Crystal; Space group; System; Method; Result
CaAu2BaS4 (221) surface; C2221, orthorhombic; from the bulk band edges; ML-DFT (r2SCAN); ionization potential 5.05 eV
Ca2Ni3Li; P-3m1, trigonal; -; ML-DFT (r2SCAN); shear modulus 26.3 GPa
Cu3Pt4Te8; R-3m; (0001) surface; ML-r2SCAN+rVV10; surface energy 0.38 J/m²
InMn2Rb3Br9; P-3m1, trigonal; -; ML-r2SCAN+U+rVV10; formation energy -1.46 eV per atom